Values estimated by a neural network for materials that may not exist:

formula  space group  theory  remark  highest zone-center phonon frequency [cm-1]
hexagonal CaAuBi  P63mc, hexagonal  ML-r²SCAN  without LO-TO splitting  176
tetragonal Ca4As2O  I4/mmm, tetragonal  ML-r²SCAN  without LO-TO splitting  416
orthorhombic ordered K0.4Rb1.6CuP  Cmcm, orthorhombic  ML-r²SCAN  without LO-TO splitting  401
SrIn2(RuO3)4  P-1  ML-r2SCANh  without LO-TO splitting  718
orthorhombic Cd(NH2)Cl  Pmma, orthorhombic  ML-r2SCAN+rVV10  without LO-TO splitting  3559
Sr13As2Se3F30  R3m  ML-r²SCAN  without LO-TO splitting  536
tetragonal CuCd2GaS4  I41/a, tetragonal  ML-r²SCAN  without LO-TO splitting  355
rhombohedral NiSn(BO3)2  R-3, rhombohedral  ML-r2SCAN+U  without LO-TO splitting  1259
monoclinic K2HgSe2  C2/m, monoclinic  ML-r2SCAN+rVV10  without LO-TO splitting  256
rhombohedral Ti2AlNi4Te5  R-3m, rhombohedral  ML-r2SCAN+rVV10  without LO-TO splitting  352
Nb7Co6  R-3m  ML-r²SCAN  without LO-TO splitting  315
monoclinic BaAgNiF6  C2, monoclinic  ML-r2SCAN+U  without LO-TO splitting  450